Machine-learning estimates, not calculations

sinoite (disilicon dinitride oxide), substitutional tellurium on the oxygen site neighboring a vacant nitrogen site / estimated HSE / E$_{bind}$ (Te$_{\mathrm{O}}^{+}$ + Va$_{\mathrm{N}}^{+}$ ⇌ (Te$_{\mathrm{O}}$–Va$_{\mathrm{N}}$)$^{2+}$, positive means attraction) 0.79 eV
beta-gallium sesquioxide, vacant oxygen site neighboring a lithium interstitial / ML-HSE (remark: shallow levels aren't counted) / (3+/+) transition level above the valence band 2.39 eV